Approximate values: calculated results with some random noise added.

Evaluating the conduction offset (film less substrate) for a hexagonal WSe2(0001)/rhombohedral AgInO2(11-20) stack with approximate r2SCAN+rVV10 with HSE06 band edges gives 0.5 eV.
Turning to zinc occupying Ge or Si lattice sites at the interface of Si0.75Ge0.25 on (110)-oriented silicon (1.19×10¹⁴ per cm²) (remark: the alloy is an ordered stand-in), the approximate DFT (r2SCAN) segregation energy (from the interior of Si) amounts to about -0.26 eV.
The value we adopt for the approximate DFT (r2SCAN) segregation energy (from the interior of AlN) of O in place of N at the interface of AlN on GaN(0001) (2.85×10¹⁴ per cm²) is about -0.34 eV.
The approximate DFT (r2SCAN) prediction for the upper bound on the migration barrier (in all three dimensions) of V_O-mediated Cl_O diffusion in La2O3 (lanthanum oxide) (P-3m1, hexagonal, +3 charge state) (remark: The guest and the vacancy have formal charges of one sign, so they may repel, and be kept together only by the definition; In r2SCAN a form with the empty site further from the guest, or the host further rearranged, lies up to 0.2 eV below the lowest compact form) is about 3.3 eV.
The approximate DFT (r2SCAN) functional places the energy relative to the main interface site (in place of Si, in the first atomic layer of Si) for bismuth occupying Ge or Si lattice sites at the interface of Si0.75Ge0.25 on (001)-oriented silicon (1.69×10¹⁴ per cm²) (remark: the alloy is an ordered stand-in) at about 0.06 eV.
The approximate r2SCAN with HSE06 band edges number for the hole barrier of a film of ErBi on AlN(000-1) (remark: this method failed its lab check; 4f levels left out) is 2.83 eV.
With the approximate PBE0 functional, the transition level above valence band (+1/0) for the complex formed by Nb at the Zr position and Hf at the Zr position (NbZr–HfZr) in monoclinic zirconia works out to about 4.11 eV.
We consider Cu as an interstitial at the interface of AlN on GaN(0001) (2.85×10¹⁴ per cm²), for which the approximate DFT (r2SCAN) segregation energy (from the interior of GaN) is 0.20 eV.
Evaluating the hole barrier from the lower sheet into the upper for a bilayer with PtTeS on top of phosphorene (remark: unreliable, as it has next to no gap; this method failed a lab check: barrier for holes) with approximate r2SCAN+rVV10 with HSE06 band edges gives about 0.79 eV.
Entry for V_Mo-mediated W_Mo diffusion in Mo (molybdenum) (Im-3m, bcc): approximate DFT (r2SCAN) solute-vacancy binding energy (positive if they attract) = about 0.02 eV.
We consider a S monovacancy (VS) in zinc-blende ZnS, for which the approximate hybrid DFT (HSE06) metastable transition level above valence band (+2/+1) is 1.88 eV.
For the binding energy (positive if they attract) (between neutral defects) of the complex formed by P at the Si position and P at the Si position (PSi–PSi) in Si2N2O (disilicon dinitride oxide) (Cmc2_1), approximate hybrid DFT (HSE06) yields 3.03 eV.
The approximate hybrid DFT (HSE06) value of the transition level below conduction band (+2/0) for the complex formed by Ga at the Sn position and Ga at the Sn position (GaSn–GaSn) in α-tin monoxide is about -0.02 eV.
The shift of the electron barrier for Sb_Si at the a-Ti0.50(Si,Ge)0.50/Si0.5Ge0.5 interface (layer 1, site 5, neighbors: 4 Ti + 2 Si, wide sample 4), according to approximate HSE06 (Ansatz, unrelaxed), is about -0.04 eV.
We report the approximate hybrid DFT (HSE06) shift of the band offsets (GaAs less Ge) for interstitial O at the GaAs/Ge(001) interface (1.55×10¹⁴ per cm²) (remark: a nearly equal site gives another shift) as 0.07 eV.
Method: approximate r2SCAN (Ansatz, on a learned potential's structure, mesh ang: 32); property: segregation energy per defect; structure: a Ru (20-21) grain boundary with interstitial S at site 1 and substitutional N at the loose site; value: about -0.88 eV.
